Surrogate-model predictions (not simulated directly).

Calculations on a dilute Mn solute in W (Im-3m) with ML-r2SCAN yield a solution energy relative to the elemental solute of 0.63 eV.
Calculations on Pd2Cu3Sn5 (Cmc21, no. 36) with ML-r2SCAN yield a bulk modulus K of 99 GPa.
Calculations on PbCu2(CeO3)2Cl2 (Amm2) with ML-r2SCAN yield an estimated electronic band gap of 0.58 eV.
With ML-r2SCAN, we obtain for the (11-1) facet of LiGaWTeO8 (P2, no. 3) an ionization potential (IP) of 7.80 eV.
With ML-r2SCAN, we obtain for MgAl4ZnCd2Se10 (P-1, no. 2) (temperature: 300) an isotropic average of the lattice thermal conductivity tensor at 300 K without isotopic disorder (phonon Boltzmann equation, r2SCAN meta-GGA) of 3.23 W/m-K.
Calculations on ReAlGe (I4mm) with ML-r2SCAN yield a ΔE_f of -0.25 eV per atom.
With ML-r2SCAN with HSE06 band edges, we obtain for interstitial Zr (Zr_i) in Zr4Ir2Pb3O18 (C2, no. 5) (remark: further charges may be stable) a (0/+1) thermodynamic transition level above the valence band edge of 1.33 eV.
Calculations on In4Ag6Bi2Se3S9 (Cm, no. 8) with ML-r2SCAN and r2SCAN+rVV10 yield an optical permittivity ε_opt of 8.5.
With ML-r2SCAN, we obtain for La4CdGa6Pd3Au8 (C2, no. 5) a plasma frequency of 3.43 eV.
Calculations on β-Al1.5In0.5O3/β-Al0.75Ga1.25O3 on a (001) β-AlGaO3 substrate with an ML model of a dielectric-dependent hybrid + spin-orbit coupling (remark: this method failed a lab check) yield a valence band offset of the first layer with respect to the second layer of -0.10 eV.
With ML-r2SCAN, we obtain for Ag2B2Se3O (C2) a CBM effective mass of 0.248 mₑ.
Calculations on ScBAl2O6 (Pna21) with ML-r2SCAN, without spin-orbit coupling, over all directions yield a CBM effective mass of 7.2 mₑ.